According to ML-DFT (r2SCAN), InAlP₂(110) contacted by PdBi₂ has an interface energy of 0.7 J/m2.
According to ML-DFT (r2SCAN), SrGaC₃ [P6/mmm] has a modulus of rigidity (G) of 70 GPa.
At the ML-DFT (r2SCAN) level, TmYO₂BrCl [P3m1] (remark: without LO-TO splitting) shows a highest-frequency Γ mode without LO–TO splitting of 535 cm-1.
At the ML-DFT (r2SCAN) level, the (102) surface of Mg₂MnZnS₄ [I4̄2m] shows a VBM depth below vacuum of 6.0 eV.
According to ML-hybrid DFT (HSE06), a carbon substitutional on oxygen in La₄Zr₃O₁₂ [P1] (remark: further charges may be stable) has a transition level ε(+1/0) measured from the VBM of 3.2 eV.
At the ML-r2SCAN with HSE06's shift level, amorphous Ga₂O₃-doped HfO₂ (7 mol% Ga₂O₃) (remark: a learned potential made the glass; this method failed a lab check) shows an estimated E_Tauc of 5.4 eV.
According to ML-HSE06 with spin–orbit coupling, Al0.5Ga0.5As0.1875Sb0.8125/In0.25Al0.75Sb on InAs(110) (remark: this method failed a lab check) has a conduction band discontinuity ΔE_c (positive if higher in the second layer) of 0.1 eV.
According to ML-DFT (r2SCAN), Pt solute in hcp Co at 600 K has a Gibbs energy of GB segregation of -0.2 eV.
According to ML-r2SCAN+rVV10, cubic TaC(100) covered by fcc Cu(111) (remark: this method failed a lab check) has a separation work of 2.4 J/m2.
At the ML-r2SCAN+rVV10 with HSE06 band edges level, a phosphorus substitutional on germanium in Ag₂CdGeSe₄ [I4̄2m] (remark: further charges may be stable) shows a transition level ε(+1/0) measured from the VBM of 0.8 eV.
According to ML-DFT (r2SCAN), the (101) surface of ordered ScGa₀.₇₅Al₀.₂₅ [Pmm2] has a surface energy of 1.4 J/m2.
According to ML-DFT (r2SCAN), the germanium–oxygen anti-site defect pair in FeGe₂O₄ [Imma] (charge: 0) has an E_f (close antisite pair) of 5.0 eV.
According to ML-r2SCAN+rVV10, ordered Ta₀.₅Nb₁.₅S₃ [P6₃22] (remark: without LO-TO splitting) has a highest-frequency Γ mode without LO–TO splitting of 441 cm-1.
According to ML-DFT (r2SCAN), a neutral cobalt vacancy defect in Sc₂HfCo [Cmcm] (Co-rich conditions) has an E_form of 1.2 eV.
At the ML-r2SCAN+rVV10 level, single-layer ZrS₂ contacted by NiAl(110) shows an unrelaxed W_sep of 0.9 J/m2.
At the ML-DFT (r2SCAN) level, Cs₂LaCeS₄ [P3̄m1] shows a modulus of rigidity (G) of 22 GPa.
According to ML-DFT (r2SCAN), an AgTi/HfO₂ stack (remark: a learned potential made the glass; this method failed a lab check) has an effective gate work function φ_m,eff of 3.6 eV.
According to ML-r2SCAN, quasi-harmonic to first order, Ta2Fe5SiB2 [P4/mbm] has a mean linear thermal expansion coefficient at 300 K from r2SCAN of 6 10⁻⁶/K.
According to ML-DFT (r2SCAN), a-Co₇₉Si₁₄Nb₇ (remark: a learned potential made the glass) has a mass density (ρ) of 8.3 g/cc.
At the ML-r2SCAN+rVV10 level, BaCa₃B₈O₁₆ [R3̄] shows an average lattice thermal conductivity κ_L at 300 K without isotope scattering (Boltzmann transport equation, r2SCAN) of 2.5 W/(m K).
At the ML-DD-r2SCANH with spin-orbit coupling level, RbLaP₂Se₆ [P2₁/c] shows an estimated bandgap of 3.4 eV.
At the ML-hybrid DFT (HSE06) level, the (10-2) surface of BiMgNO5 [P21/c] (from the bulk band edges) shows a VBM depth below vacuum of 8.0 eV.
At the ML-hybrid DFT (HSE06) level, Mg3Ag2 [P4/mmm] shows an estimated bandgap of 0.0 eV.
According to ML-r2SCAN+rVV10, Na₃SbO₄ [P4̄2₁c] has a formation energy per atom of -1.8 eV/atom.